Machine-learning estimates, not calculations

## Si3N4(0001) (α-silicon nitride structure)–Al(001) interface
ML-r2SCAN+rVV10 results
remark: this method failed its lab check
work of separation: 2.03 J/m²

## Pnnm InS(100)/I41/a SrMoO4(001) junction
ML-r2SCAN+rVV10 results
work of separation: 0.3 J/m²